Machine-learning estimates:

ML-HSE06 with spin–orbit coupling predicts that the AlxGa1−xAs (x = 0.75)–Al0.5625Ga0.4375As0.125P0.875 heterointerface on In0.962Ga0.038P(001) has an estimated second layer's gap of 1.3 eV.